crystal & space group & functional & second-order elastic constant C$_{11}$ [GPa] \\
\hline
Sr$_2$Y$_4$As$_3$Ru$_9$O$_{14}$ & I4/mmm & ML-r2SCAN meta-GGA & 303 \\
BaRhCuGe$_2$ & I4mm & ML-r2SCAN meta-GGA & 128 \\
SrNb$_4$O$_6$ & P4/mmm & ML-r2SCAN meta-GGA & 444 \\
Ca3RuN3 & P63/m & ML-r2SCAN meta-GGA & 133 \\
Ca$_2$In$_2$Si & Immm & ML-r2SCAN meta-GGA & 90 \\
Rh$_5$Au$_2$Cu & P6$_3$/mmc & ML-r2SCAN meta-GGA & 356 \\
Y2Sb3FeSi4 & P-4m2 & ML-r2SCAN meta-GGA & 129 \\
GaSi$_2$SnPd$_2$ & P4/nmm & ML-r2SCAN meta-GGA & 145 \\
Y$_7$Hf$_4$N$_7$ & R$\bar{3}$m & ML-r2SCAN meta-GGA & 278 \\
Sr$_3$Zn$_2$ & Fdd2 & ML-r2SCAN meta-GGA & 35 \\
Ca$_2$Bi$_3$ & Immm & ML-r2SCAN+rVV10 & 81 \\
HfScBeZn$_5$Cu$_3$ & P6$_3$/mmc & ML-r2SCAN meta-GGA & 211 \\
barium hexafluorohafnate & Cmme & ML-r2SCAN meta-GGA & 135 \\
W$_2$CuIr$_2$B$_5$ & Imm2 & ML-r2SCAN meta-GGA & 526 \\
Nb$_2$Ni$_3$Ir & I4/m & ML-r2SCAN meta-GGA & 321 \\
Ba$_4$Ni$_2$Pd$_5$ & I4mm & ML-r2SCAN meta-GGA & 80 \\
Hf$_{11}$Al$_{24}$ZnIr$_9$ & Ama2 & ML-r2SCAN meta-GGA & 257 \\
Y$_{12}$Sc$_7$Mn$_3$Nb$_3$Al$_{11}$ & Fdd2 & ML-r2SCAN meta-GGA & 123 \\
AgMg$_2$SnSe$_4$ & I$\bar{4}$2m & ML-r2SCAN+rVV10 & 52 \\
Mn$_2$Co$_2$FeAuGa$_2$ & P4mm & ML-r2SCAN meta-GGA & 227 \\
Sr$_{13}$Sm$_2$Hf$_3$Ti$_4$O$_{30}$ & P$\bar{1}$ & ML-r2SCAN meta-GGA & 229 \\
ordered Mg$_{0.5}$Cd$_{0.5}$CuSe$_2$O$_6$ & P2$_1$ & ML-r2SCAN meta-GGA & 100 \\
MgCr$_5$Se$_8$ & F$\bar{4}$3m & ML-r2SCAN+rVV10 & 88 \\
BaCoIn$_6$ & P4/mmm & ML-r2SCAN meta-GGA & 86 \\
Zr$_6$Nb$_2$Fe$_{10}$PdRu$_3$ & P31m & ML-r2SCAN meta-GGA & 271 \\
VSc$_4$Ge & C2/m & ML-r2SCAN meta-GGA & 122 \\
Ba$_3$PbSb$_2$O$_6$ & P$\bar{3}$m1 & ML-r2SCAN+U & 111 \\
Be3TeS2 & Fdd2 & ML-r2SCAN+rVV10 & 157 \\
Ba$_4$BAg & P4/mmm & ML-r2SCAN meta-GGA & 27 \\
ScPtBe & Cmcm & ML-r2SCAN meta-GGA & 209 \\
SrLaAuZn & F$\bar{4}$3m & ML-r2SCAN meta-GGA & 77 \\
Y$_3$Rh$_4$Sn$_{13}$ & Pm$\bar{3}$n & ML-r2SCAN meta-GGA & 156 \\